aluminum, dilute Nb solute
functional: ML-r²SCAN
heat of solution with respect to the pure elemental solute: -1.10 eV

O12 Sc5 Y3 (Ia3̄d, #230)
functional: ML-HSE
estimated E_g: 5.43 eV

In(H2PO4)3 (R3c), (11-20) surface
functional: ML-r2SCAN+rVV10
ionisation energy: 7.66 eV

BaZrO₃(100) (Pm3̄m) deposited on PrSF(001) (P4/nmm), lattice match 2
functional: ML-r2SCAN+rVV10 with HSE06 band edges
remark: 4f levels left out
VBM of BaZrO₃ relative to PrSF: 0.13 eV

melt-quenched amorphous Ga₀.₂₆Ge₀.₂₁Te₀.₂₂Se₀.₃₁
functional: an ML model of a learned potential
ρ_mass: 4.88 g/cm3

Ca1 Cu1 La1 Pt4 Si3 (R3̄m, #166)
functional: ML-r²SCAN
plasma energy: 4.86 eV

O16 Pb1 Zn7 (R3̄, #148)
functional: ML-r²SCAN
ΔE_f: -0.81 eV per atom

ZnTe(110) contacted by TaCr₂
functional: ML-r2SCAN with HSE06 band edges
remark: this method failed a lab check
electron injection barrier: 0.88 eV